Machine-learning estimates, not calculations

We ran ML-estimated r2SCAN+rVV10 on P42/mnm Ti2N(110) on a P63/mmc MoTe2(0001) substrate (remark: this method failed a lab check: work of separation) and found that its work of separation is 1.8 J/m². We ran ML-estimated r2SCAN+rVV10 on P21/m HfTe3(001) on a Pnma TiSi(001) substrate and found that its work of separation is 1 J/m². We ran ML-estimated r2SCAN+rVV10 on Pm-3m ScPt3(100) on R-3m AgScO2(0001) (remark: this method failed a lab check: work of separation) and found that its work of separation is 2.2 J/m². When Fm-3m Au(111) on Cmc21 MoP2(010) is calculated with ML-estimated r2SCAN+rVV10, the work of separation is 1.6 J/m². We ran ML-estimated r2SCAN+rVV10 on Au(001) on NbSi2(0001) (C40 structure) (remark: this method has passed no lab check, and failed one on pairs that react) and found that its work of separation is 2.9 J/m². We ran ML-estimated r2SCAN+rVV10 on Fm-3m PbSe(111) on Fm-3m Ar(110) and found that its work of separation is 0.1 J/m². When P42/mmc PtS(100) on a F-43m CdS(110) substrate is calculated with ML-estimated r2SCAN+rVV10, the work of separation is 1 J/m². When Fd-3m Bi2Ir2O7(100) on I41md NbP(001) is calculated with ML-estimated r2SCAN+rVV10, the work of separation is 3.8 J/m².